Estimates, from a fitted model

For each compound: ML-estimated atomic volume [Å³/atom]; ML-estimated heat of formation [eV/atom]; ML-estimated Debye temperature [K]; ML-estimated modulus of rigidity [gigapascals]; ML-estimated coefficient of thermal conductivity [W/(m K)]
CoCaSe2O6 13.9 -1.62 348 28 2.0
Ge6CrPH8S3Br 16.8 -0.24 244 13 1.3
Dy3Ta2S7 19.8 -1.84 286 49 2.2
H4SeC2NO2 11.0 -0.40 244 6.9 1.7
PtC4N9H5 10.9 0.17 291 12 4.8
Cr2SnO4 11.9 -2.06 409 59 3.6
SmCuTe8W2 28 -0.39 166 19 1.3
Al0.04In0.96As 28 -0.30 245 29 11
Fe5PB1.88Si0.12 9.8 -0.36 556 110 12
NiInIr 15.0 -0.17 251 64 13
Zr4ScWSe2N7 13.9 -1.53 434 78 4.2
Cs2TcNO2Cl5 (Cmcm) 27 -1.35 131 5.1 0.60
La31Sn20 34 -0.81 193 27 1.2
RbCu4Se4O 21 -0.48 193 16 1.5
NbFV 13.6 -1.42 387 62 20
Mg3Os2 (P4_132) 17.0 -0.04 298 55 7.0